At the ML-r2SCAN+D4 level, Ca1 Mg1 P2 Sr1 (space group P3m1, #156) (temperature: 300) shows an isotopically pure average lattice thermal conductivity at room temperature (r2SCAN, BTE) of 4.2 W/(m K).
At the ML-r2SCAN+rVV10 level, bilayer WAg2Se4 (remark: this method failed a lab check) shows a work of separation of 0.280 J m⁻².
At the ML-HSE level, the Sb2 Sn1 Te6(011) surface (space group P2_1/c, #14) (from the bulk band edges) shows an ionization energy of 4.91 eV.
According to ML-HSE, Gd4AgOs4Au5O17 (space group P63/mmc) has a predicted band gap of 1.39 eV.
At the ML-r²SCAN level, largely disordered CaTi on top of a-Al2O3 (remark: a learned potential made the glass; this method failed a lab check) shows an EWF of 3.20 eV.
According to ML-HSE06 + SOC, InAs/Zn0.6875Cd0.3125S0.125Se0.875 on a (001) GaAs substrate (remark: this method failed a lab check) has a conduction-band offset (Zn0.6875Cd0.3125S0.125Se0.875 minus InAs) of 0.51 eV.
According to ML-r2SCAN+rVV10, amorphous Ta63La32Hf5 oxide (remark: a learned potential made the glass) has a modulus of elasticity of 88 GPa.
According to ML-r²SCAN, Ba3MnLu (space group Immm) has a K_0 of 13.5 GPa.